Output of a DFT surrogate for materials that may not exist

compound	symmetry	case	theory	remark	result
Pt(111) on Mo2B(101) (CuAl2 structure)	-	-	ML-r2SCAN+rVV10	this method failed a lab check	ideal work of separation 4.98 J m-2
orthorhombic NbCuCs2S4	Fddd	-	ML-r2SCAN+rVV10 and HSE06	-	total (electronic + ionic) dielectric constant 6.43
Li4IrO4	C2/m	(31-1) surface	ML-r2SCAN+D4	-	specific surface energy 0.80 J m-2
TaBi7H2	P-3	neutral H vacancy, H-rich	ML-r2SCAN	-	formation enthalpy 0.49 eV
tetragonal HgTmS2	I4_1md	-	ML-r2SCAN	-	total (electronic + ionic) dielectric constant 20.3
Si–Ta–Mg–O–N glass (16.6 at.% Si, 10.7 at.% Ta, 9.6 at.% Mg, 49.8 at.% O and 13.2 at.% N)	-	-	ML-r2SCAN	a learned potential made the glass	ΔEf -2.49 eV atom⁻¹
orthorhombic Fe3Ce3CaN7	Pnma	at 300 K	ML-r2SCAN	-	κL (isotopically pure) 4.1 W m⁻¹ K⁻¹
rhombohedral BiSr2I	R-3m	-	ML-r2SCAN+rVV10	-	effective mass of electrons 0.36 m_e
tetragonal Sc2Y2SrSi2S	P4/nmm	-	ML-r2SCAN	-	elastic shear modulus 43.5 GPa
N-terminated diamond(111)/CaGe interface	-	-	ML-r2SCAN	-	interfacial energy 3.68 J m-2
amorphous As46Ga4Se50	-	-	ML-r2SCAN+D3	a learned potential made the glass	ΔEf -0.05 eV atom⁻¹
InGa2As3	Cc	Te on As's site	ML-r2SCAN+rVV10 with HSE06 band edges	further charges may be stable	acceptor ionization energy (1−/0) 1.39 eV
AlBiS3	Cmc21	-	ML-r2SCAN and r2SCAN+rVV10	-	total (electronic + ionic) dielectric constant 19.7
largely disordered MgSr on top of a-Al2O3	-	-	ML-r2SCAN	a learned potential made the glass	work of separation W_sep without relaxation 2.70 J m-2
glassy CoNiZr (atomic ratio Co:Ni:Zr = 71:18:11)	-	-	ML-r2SCAN	a learned potential made the glass	energy of formation 0.00 eV atom⁻¹
a-Al0.8Ga0.2O1.5 deposited on InGaSb2	-	-	ML-r2SCAN with hybrid band edges	a learned potential made the glass; this method failed a lab check	conduction band step from InGaSb2 to Al0.8Ga0.2O1.5 2.40 eV
tetragonal ZnPbRb2O4	I-4	-	ML-r2SCAN	-	total (electronic + ionic) dielectric constant 10.8
(10-14) rhombohedral SnCaS3 surface	R-3	-	ML-r2SCAN	-	VBM depth below vacuum 6.09 eV
monolayer α-In2Se3 (octahedral In down) on Co(10-10)	-	-	ML-r2SCAN+rVV10 with HSE06 band edges	this method failed a lab check	electron Schottky barrier -0.16 eV
(311) monoclinic La2Pb2O7 surface	C2/c	-	ML-r2SCAN+rVV10	-	VBM depth below vacuum 6.16 eV
monoclinic BiIn7Mg4	C2/m	-	ML-r2SCAN	-	E_form -0.05 eV atom⁻¹
glassy NiHfMo (atomic ratio Ni:Hf:Mo = 86:11:3)	-	-	ML-r2SCAN	a learned potential made the glass	energy of formation -0.07 eV atom⁻¹
Al(111) on CuInS2(110)	-	-	ML-r2SCAN+rVV10 with HSE06 band edges	this method failed a lab check	electron Schottky barrier 0.09 eV
Sc2InSb	P4/mmm	-	ML-r2SCAN	-	bulk elastic modulus 72 GPa
kesterite SnZnAg2S4	-	Li incorporated on the Zn sublattice, in the growth that favours it most	ML-r2SCAN with HSE06 band edges	further charges may be stable	defect formation energy at mid-gap 0.24 eV
CuHg2AlSe4	I-42m	temperature: 300	ML-r2SCAN+rVV10	-	mean κ_lat at 300 K with no phonon–isotope scattering (r2SCAN phonon BTE) 0.76 W m⁻¹ K⁻¹
largely disordered Au3Lu on amorphous Al2O3	-	-	ML-r2SCAN	a learned potential made the glass	work of separation W_sep without relaxation 2.11 J m-2
La3In on AlN(000-1)	-	-	ML-r2SCAN with HSE06 band edges	this method failed a lab check	electron Schottky barrier 2.32 eV
Zr12CoRhSe2S2	P-31m	neutral Se vacancy, Se-rich	ML-r2SCAN	-	formation enthalpy 4.07 eV
(011) orthorhombic Ga2FeZr surface	Pnma	-	ML-r2SCAN	-	work function 3.93 eV
monoclinic NbOIBrCl	C2	-	ML-HSE06	-	estimated VBM–CBM gap 2.12 eV
SiAsSe glass (atomic ratio Si:As:Se = 19:10:71)	-	-	ML-r2SCAN+rVV10	a learned potential made the glass	energy of formation -0.23 eV atom⁻¹